Estimated by a model fitted to DFT

Q: What does surrogate r2SCAN+rVV10 give for P6₃/mmc vanadium phosphide (101̄0) covered by Fd3̄m LiZn(111)?
A: The work per unit area to separate the interface into two free surfaces is 1.57 J m-2.

Q: What does surrogate r2SCAN+rVV10 give for Fd-3m LiGa(111) on P63/mmc CrSb(10-10)?
A: The work per unit area to separate the interface into two free surfaces is 1.09 J m-2.